Task: estimate the ML-r2SCAN+rVV10 result for single-layer molybdenum disulfide contacted by tantalum(111).
Answer: energy per unit area to separate the interface into unrelaxed slabs 2.3 J/m2

Task: estimate the ML-r2SCAN+rVV10 result for K₃CeU₂Se₆ (space group C2/m).
Answer: formation energy -1.8 eV/atom

Q: What does ML-r2SCAN give for the CaCdZn₂Se₄ (102) surface (space group I4̄2m)?
A: The energy of adsorption of H₂O (r²SCAN meta-GGA) is -0.9 eV.

Task: estimate the ML-r2SCAN+rVV10 result for bilayer Sb2Se2O (remark: this method failed a lab check).
Answer: work of separation W_sep 0.33 J/m2

Q: What does ML-r2SCAN+rVV10 give for amorphous Nb53Ti33Ge14 oxide (remark: a learned potential made the glass)?
A: The Young's modulus of elasticity is 80 GPa.

Task: estimate the ML-r2SCAN result for the Zr₆CSe (101̄0) surface (space group P3̄1c).
Answer: γ_surf 1.5 J/m2

Q: What does ML-r2SCAN+rVV10 with HSE06 band edges give for bismuth vanadate (110) (C2/c) grown on hafnium diselenide (0001) (P3̄m1)?
A: The band offset VBM(BiVO₄) − VBM(HfSe₂) is -0.7 eV.

Task: estimate the ML-r2SCAN result for the BaGeSe₃ (110) surface (space group Pnma).
Answer: γ_surf 0.3 J/m2

Q: What does ML-r2SCAN give for BeAu/gallium phosphide (100)?
A: The interface energy E_int is 0.9 J/m2.

Q: What does ML-r2SCAN+rVV10 with HSE06 band edges give for monolayer ZrS3 on Ag(110) (remark: this method failed a lab check)?
A: The φBn is 0.1 eV.

Q: What does ML-r2SCAN give for Rb2N2Te (space group C2/c)?
A: The high-frequency dielectric constant ε∞ (r2SCAN) is 3.5.

Task: estimate the ML-r2SCAN+rVV10 result for NdAgCl₄ (space group P4/nbm).
Answer: formation energy -2.0 eV/atom

Task: estimate the ML-r2SCAN+U and HSE06 result for Rb₂TlSbO₃ (space group P2₁3).
Answer: high-frequency dielectric constant 3.6

Task: estimate the ML-r2SCAN result for the HfAg₄Si₂ (201) surface (space group P4₂/mnm).
Answer: work function 4.5 eV

Task: estimate the ML-r2SCAN+U result for La₇BiNi₈O₁₆(O₂)₈ (space group P1).
Answer: conduction-band effective mass 8 m_e

Q: What does ML-r2SCAN+rVV10 with HSE06 band edges give for the tantalum(110)–tin dioxide (100) (rutile type) interface?
A: The φBn is -0.5 eV.

Q: What does ML-r2SCAN give for Na₂CeO₃ (sodium cerate) (space group P4̄) (T/K = 300)?
A: The monoisotopic lattice thermal conductivity is 3.1 W m-1 K-1.

Task: estimate the ML-PBEsol+U result for NaYCoWO₆ (space group P2₁).
Answer: ε(0) 18

Task: estimate the ML-r2SCAN result for chromium in silver at 650 K.
Answer: grain boundary segregation free energy 0.0 eV

Task: estimate the ML-r2SCAN result for the La₃Co₄In₄ (013) surface (space group Immm).
Answer: work function 3.5 eV

Q: What does ML-r2SCAN give for the Mg₂Ga₄Si (111) surface (space group P4/mmm)?
A: The γ_surf is 0.6 J/m2.

Task: estimate the ML-r2SCAN+rVV10 with HSE06 band edges result for a Re_Mo center in ordered MoSe₀.₅S₁.₅ (space group Pm) (remark: further charges may be stable).
Answer: (+/0) CTL above the VBM 1.0 eV

Task: estimate the ML-r2SCAN+rVV10 result for amorphous Ge52Ti34Si11Nb3 oxide (remark: a learned potential made the glass).
Answer: Young's modulus of elasticity 60 GPa

Task: estimate the ML-r2SCAN result for La₆YGa₂ (space group C2/m).
Answer: K0 33 GPa